These calculated values have been blurred a little, so none is exact.

As for Mg substituting for Al adjacent to a missing Al atom (Mg_{Al}–V_{Al}) in sapphire (aluminum(III) oxide) (remark: Mg_Al–v_Al(+2) can rearrange into a lower defect; the host may rearrange around Mg_Al–v_Al(+2); Mg_Al–v_Al(+1) can rearrange into a lower defect; the host may rearrange around Mg_Al–v_Al(+1); Mg_Al–v_Al can rearrange into a lower defect), the (2+/+) double donor level above the valence band with approximate DFT-HSE06 comes out at about 0.3 eV.
With exchange and correlation described by approximate DFT-HSE06, the (2+/+) double donor level above the valence band for As substituting for Si adjacent to P substituting for Si (As_{Si}–P_{Si}) in zinc-blende SiGe (modeled as an ordered alloy) (remark: As_Si–P_Si(+1) can rearrange into a lower defect; As_Si–P_Si can rearrange into a lower defect) is 0.44 eV.
In the case of C substituting for B adjacent to O substituting for N (C_{B}–O_{N}) in h-boron nitride (P63/mmc), the (−/2−) double acceptor level above the valence band from approximate DFT-r2SCAN is 4.46 eV.
The approximate DFT-r2SCAN functional places the (2+/+) double donor level above the valence band for Mg substituting for B adjacent to a missing N atom (Mg_{B}–V_{N}) in cubic boron nitride at about 0.1 eV.
For the (0/−) acceptor level above the valence band of F substituting for C adjacent to vanadium substituting for Si in 4H-carborundum, approximate DFT-HSE06 yields about 2.67 eV.
Method: approximate DFT-HSE06; property: (+/0) donor level above the valence band; structure: Hf substituting for Al adjacent to O substituting for N (Hf_{Al}–O_{N}) in AlN (aluminium nitride); value: 4.72 eV.
Modelling Se substituting for S adjacent to interstitial H (Se_{S}–H_{i}) in 2H-moly disulfide with approximate DFT-HSE06, one finds that the (+/0) donor level above the valence band is 1.3 eV.
For C substituting for O adjacent to S substituting for O (C_{O}–S_{O}) in β-gallium sesquioxide, approximate DFT-r2SCAN gives the (2+/0) transition level above the valence band as 1.21 eV.
Result for Be substituting for Ga adjacent to Fe substituting for Ga (Be_{Ga}–Fe_{Ga}) in β-gallium sesquioxide, approximate DFT-r2SCAN level, (0/−) acceptor level above the valence band: 1.13 eV.
The approximate DFT-r2SCAN number for the (0/−) acceptor level above the valence band of Si substituting for Y adjacent to Zr substituting for Y (Si_{Y}–Zr_{Y}) in bixbyite yttrium sesquioxide is 4.1 eV.
As for Cl on O's site in monoclinic ZrO2 (P21/c) (remark: the host may rearrange around Cl_O(+3)), the (3+/+) transition level above the valence band with approximate DFT-HSE06 comes out at about 0.48 eV.
The approximate DFT-r2SCAN functional places the (5−/7−) transition level above the valence band for C on Al's site next to a vacancy of Al in alpha-Al2O3 (R-3c) (remark: C_Al–v_Al(-5) may not be converged; the host may rearrange around C_Al–v_Al(-7); C_Al–v_Al(-7) may not be converged) at 6.0 eV.
Here the (2+/+) double donor level above the valence band for Al substituting for Hf adjacent to F substituting for O (Al_{Hf}–F_{O}) in monoclinic hafnium(IV) oxide (remark: the host may rearrange around Al_Hf–F_O(+2)) is given by approximate DFT-HSE06 as -0.29 eV.
When Zr on Y's site next to interstitial O in cubic Y2O3 (Ia-3) is treated with approximate DFT-HSE06, the (−/2−) double acceptor level above the valence band is about 5.20 eV.
For the (+/3−) transition level above the valence band of F on O's site next to a vacancy of Ti in anatase TiO2 (I41/amd) (remark: the host may rearrange around F_O–v_Ti(+1)), approximate DFT-HSE06 yields 2.02 eV.
This section concerns Ta substituting for Hf adjacent to a missing Hf atom (Ta_{Hf}–V_{Hf}) in HfZrO4 (hafnium zirconate) (Pc, modeled as an ordered alloy), whose (−/3−) transition level above the valence band in approximate DFT-r2SCAN is about 1.00 eV.
System: Ge on La's site next to Y on La's site in hexagonal La2O3 (P-3m1) (remark: Ge_La–Y_La(-1) has rearranged away from the named sites; the host may rearrange around Ge_La–Y_La(-1)); functional: approximate PBE0; (+/−) transition level above the valence band: 3.99 eV.
The predicted (0/−) acceptor level above the valence band for Au on Si's site next to N on Si's site in diamond cubic Si (Fd-3m), using approximate DFT-HSE06, is about 0.6 eV.
